# Approximate values from a learned model for real and hypothetical materials (not simulated directly)

Q: What does ML-r2SCAN meta-GGA give for Ir2Mg3La4 (No. 12)?
A: The shear modulus is 20.3 GPa.

Task: estimate the ML-r2SCAN+U result for Cr3MgY4O12 (No. 2).
Answer: hole mass 5.9 m_e

Task: estimate the ML-HSE06 hybrid DFT result for CoCd3Mn2YBaO9 (No. 156).
Answer: predicted band gap 1.52 eV

Q: What does ML-r2SCAN+rVV10, quasi-harmonic to first order give for ZnMg3CsAs3 (No. 25)?
A: The mean linear thermal expansion at 300 K by r2SCAN is 15.9 10⁻⁶/K.